compound, symmetry, theory, remark, result
"film of crystalline Ni3Tc on HfO2, interfacial oxygen 2 nm⁻²", -, ML-DFT (r2SCAN), a learned potential made the glass, work of separation with slabs frozen at the interface geometry 2.2 J/m2
Li2Mg5Ga6Pt, Pmma, ML-r²SCAN+rVV10, -, rigidity modulus 38 GPa
a-Zr22.1Al13.5O64.4, -, ML-r²SCAN with HSE06's shift, a learned potential made the glass; this method failed a lab check, estimated E_Tauc 5.3 eV
LiTaSe2, P1, ML-hybrid DFT (HSE06), -, high-frequency dielectric constant 11